Output of a DFT surrogate (not calculations).

## Li2GeIBrCl2 (P-1)
ML-r2SCAN+rVV10 shifted to the HSE06 gap results
RI at 589 nm (along c): 2.10

## CdSO₄ (anhydrous cadmium sulfate) (Cmcm)
ML-r2SCAN+U shifted to the HSE06 gap results
RI at 589 nm (along c): 1.68

## Ba7Ti2Nb4O21 (R-3m)
ML-r2SCAN shifted to the HSE06 gap results
RI at 589 nm (along c): 2.17

## AgBi(SO₄)₂ (R-3)
ML-r2SCAN shifted to the HSE06 gap + spin-orbit coupling results
RI at 589 nm (along c): 1.92

## LiZnAg₂AtO₇ (I4₁/amd)
ML-r2SCAN shifted to the HSE06 gap results
RI at 589 nm (along c): 2.82

## ScBiTe3Se (Pnma)
ML-r2SCAN+rVV10 shifted to the HSE06 gap results
RI at 589 nm (along c): 4.84

## CsCo₂F₆ (Imma)
ML-r2SCAN+U shifted to the HSE06 gap results
RI at 589 nm (along c): 1.68

## Zr11BiO24 (P21/c)
ML-r2SCAN+U shifted to the HSE06 gap results
RI at 589 nm (along c): 2.26

## RaBa₂MgSi₂O₈ (P-3)
ML-r2SCAN shifted to the HSE06 gap results
RI at 589 nm (along c): 1.81

## SrBeAsF (P4/nmm)
ML-r2SCAN shifted to the HSE06 gap results
RI at 589 nm (along c): 2.49

## LuPoCl (Pmmn)
ML-r2SCAN+rVV10 shifted to the HSE06 gap results
RI at 589 nm (along c): 2.58

## Sn₂NiF₄ (Cmmm)
ML-r2SCAN shifted to the HSE06 gap results
RI at 589 nm (along c): 2.23